These calculated values have been blurred a little, so none is exact

formula; symmetry; system; theory; remark; result
α-alumina; -; La_Al-C_O associate; approximate DFT-HSE06; -; binding energy of the complex for C_O^0 + La_Al^0 → (C_O-La_Al)^0 (positive if bound) 0.94 eV
rutile germanium dioxide; P4_2/mnm; V_O-Al_Ge associate; approximate DFT-HSE06; -; binding energy of the complex for Fermi energy at the valence band edge (positive if bound) 0.65 eV
monoclinic zirconia; P2_1/c; H_i-V_O associate; approximate DFT-HSE06; -; binding energy of the complex for V_O^0 + H_i^- → (V_O-H_i)^- (positive if bound) 1.24 eV
molybdenite (molybdenum disulfide); P6_3/mmc; W_Mo-N_S associate; approximate DFT-HSE06; -; binding energy of the complex for N_S^0 + W_Mo^0 → (N_S-W_Mo)^0 (positive if bound) 0.37 eV
alpha-quartz silica; -; V_O-P_Si associate; approximate DFT-HSE06; P_Si–v_O(+3) may not be converged; binding energy of the complex for Fermi energy at the valence band edge (positive if bound) -2.12 eV
cubic scandium oxide; Ia-3; H_i-Mg_Sc associate; approximate DFT-HSE06; -; binding energy of the complex for Mg_Sc^0 + H_i^+ → (Mg_Sc-H_i)^+ (positive if bound) 0.79 eV
2H-WS2; P63/mmc; O on S's site next to Ta on W's site; approximate DFT-HSE06; -; binding energy of the complex for O_S^0 + Ta_W^- → (O_S-Ta_W)^- (positive if bound) 0.47 eV
HZO; Pc; Y_Zr-C_O associate, an ordered alloy; approximate DFT-HSE06; "the host may rearrange around C_O–Y_Zr(+3); the host may rearrange around C_O(+4)"; binding energy of the complex for C_O^4+ + Y_Zr^- → (C_O-Y_Zr)^3+ (positive if bound) 0.34 eV
cubic diamond (carbon); -; Sn_C-S_C associate; approximate DFT-HSE06; "S_C–Sn_C(0) has rearranged away from the named sites; the host may rearrange around S_C–Sn_C(0); S_C–Sn_C(0) may not be converged"; binding energy of the complex for neutral defects (positive if bound) -0.02 eV
zinc-blende GaAs; F-43m; Te on As's site next to interstitial H; approximate DFT-HSE06; -; binding energy of the complex for Te_As^+ + H_i^+ → (Te_As-H_i)^2+ (positive if bound) -0.15 eV
4H-SiC; P63mc; B on Si's site next to P on C's site; approximate DFT-HSE06; B_Si–P_C(0) can rearrange into a lower defect; binding energy of the complex for neutral defects (positive if bound) 4.61 eV
zinc-blende ZnTe; -; N_Te-N_Te associate; approximate DFT-HSE06; a lower state of N_Te–N_Te(-1) may be missing; binding energy of the complex for neutral defects (positive if bound) -0.2 eV
wurtzite gallium nitride; -; Li_Ga-Al_Ga associate; approximate DFT-HSE06; -; binding energy of the complex for Al_Ga^0 + Li_Ga^+ → (Al_Ga-Li_Ga)^+ (positive if bound) 0.19 eV
bixbyite indium oxide; -; Zn_In-Sn_In associate; approximate DFT-HSE06; -; binding energy of the complex for Sn_In^+ + Zn_In^0 → (Sn_In-Zn_In)^+ (positive if bound) 0.12 eV
wurtzite zinc oxide; P6_3mc; V_O-V_O associate; approximate DFT-HSE06; v_O–v_O(+4) may not be converged; binding energy of the complex for V_O^2+ + V_O^2+ → (V_O-V_O)^4+ (positive if bound) -1.26 eV
β-Si3N4; P63/m; Al on Si's site next to a vacancy of N; approximate DFT-HSE06; -; binding energy of the complex for Al_Si^- + V_N^- → (Al_Si-V_N)^2- (positive if bound) -0.54 eV
diamond cubic silicon; -; Cl_i-Sb_Si associate; approximate DFT-HSE06; -; binding energy of the complex for neutral defects (positive if bound) -0.38 eV
monoclinic hafnium oxide; P2_1/c; Ta_Hf-Sr_Hf associate; approximate DFT-HSE06; "the host may rearrange around Sr_Hf–Ta_Hf(+2); the host may rearrange around Sr_Hf(+2)"; binding energy of the complex for Fermi level at the host's own trapped hole's level (positive if bound) -0.8 eV
zinc-blende SiGe; F-43m; vacancy of Ge next to a vacancy of Si, an ordered alloy; approximate DFT-HSE06; "v_Ge–v_Si can rearrange into a lower defect; v_Ge(-3) can rearrange into a lower defect"; binding energy of the complex for Fermi energy at the conduction band edge (positive if bound) 1.21 eV
A-lanthanum oxide; -; V_O-N_O associate; approximate DFT-HSE06; a level of N_O–v_O may be missing; binding energy of the complex for N_O^- + V_O^0 → (N_O-V_O)^- (positive if bound) -0.18 eV
alpha-SnO; P4/nmm; F on O's site next to K on Sn's site; approximate DFT-HSE06; -; binding energy of the complex for F_O^+ + K_Sn^- → (F_O-K_Sn)^0 (positive if bound) 0.61 eV
beta-Ga2O3; C2/m; Be on Ga's site next to Ca on Ga's site; approximate DFT-HSE06; the host may rearrange around Be_Ga–Ca_Ga(+1); binding energy of the complex for Be_Ga^+ + Ca_Ga^0 → (Be_Ga-Ca_Ga)^+ (positive if bound) 1.18 eV
ZrSiO4; I41/amd; vacancy of O next to a vacancy of Zr; approximate DFT-HSE06; v_Zr(-4) may not be converged; binding energy of the complex for Fermi energy at mid-gap (positive if bound) 3.54 eV